Estimates, from a fitted model

For each compound: ML-estimated bandgap [eV]; ML-estimated average atomic volume [Å³]; ML-estimated bulk modulus [gigapascals]
Ba₂As₁.₄Bi₀.₆Se₅ | 1.2, 29.8, 33.8
CsTb₀.₃₆Dy₀.₆₄ZnS₃ (space group Cmcm) | 3.2, 26.8, 33.6
CdCu0.05Ag1.95GeSe4 | 1.4, 25.8, 49.7
Ga₀.₂₆In₁.₇₄Se₃ | 1.9, 27.8, 34.2
Tb₀.₉Er₀.₁Ag₁.₇₅Sb₅.₇₅Se₁₁ | 0.8, 26.3, 38.5
Ba₀.₉₅Zn₀.₀₅Te | 3.0, 41.4, 32.6
Na0.5Ag1.5MoO4 | 3.2, 13.94, 65
SrLa₂Zr₃O₁₀ | 5.1, 14.18, 155
Ca₀.₈₅SeSn₀.₁₅ | 2.5, 26.1, 52
LaTmV₂O₈ | 3.4, 13.83, 116
AgAs₁₅ | 0.9, 22.9, 43.9
Sc₀.₂Yb₀.₈PO₄ (space group I4₁/amd) | 4.3, 11.55, 145
Cd3As0.86P1.14 | 0.26, 23.9, 60
CoMoO₆Se (space group P2₁2₁2) | 2.8, 12.91, 56
Cs₂ZnSi₀.₄₅Ge₂.₅₅S₈ | 3.3, 27.5, 22.3
BrCl (bromine(I) chloride) | 2.5, 30.6, 7.5